formula, space group, theory, electrical resistivity at 300 K [μΩ·cm]
YbFeZnSc3, No. 187, ML-r2SCAN, 84
Al3Co2Si3Ir2, No. 160, ML-PBEsol + spin-orbit coupling, 16.4